crystal, space group, case, theory, remark, result
Ir(111) on HfC(110) (rock salt structure), -, -, ML-r2SCAN+rVV10, this method failed a lab check, work of separation 5.10 J/m²
"Co3Be/ZrO2, with 4.5 interfacial O atoms per nm²", -, -, ML-r2SCAN, a learned potential made the glass, unrelaxed work of separation 3.27 J/m²
Nb3Fe8Sn, P3m1, (10-12) surface, ML-RPBE, -, adsorption energy of O by RPBE -1.76 eV
a-Ga8Ge18Si16Se58, -, -, an ML model of a learned potential, -, density 4.00 g/cm³
a-Ga5Ge39Sb10Se46, -, -, an ML model of a learned potential, -, density 4.86 g/cm³
Ni (111)/LiYF4 (112) (scheelite structure), -, -, ML-r2SCAN+rVV10 with HSE06 band edges, -, electron barrier 4.21 eV
LiTlMgSe3, Cm, -, ML-r2SCAN+rVV10, -, shear modulus 13.6 GPa
Nb12Sn3Sb, Fm-3, (111)-oriented surface, ML-r2SCAN, -, work function 3.90 eV
"crystalline W3Ir/ZrO2, with 4.5 interfacial O atoms per nm²", -, -, ML-r2SCAN, a learned potential made the glass, unrelaxed work of separation 3.30 J/m²
La3CuSnO7, P63, (10-10) surface, ML-r2SCAN, -, ionization potential 4.76 eV
Ti2In, I4/mcm, (110)-oriented surface, ML-r2SCAN, -, surface energy 1.43 J/m²
NaVSi2O6, C2/c, "neutral O vacancy, O-rich", ML-r2SCAN+U, -, formation energy 5.98 eV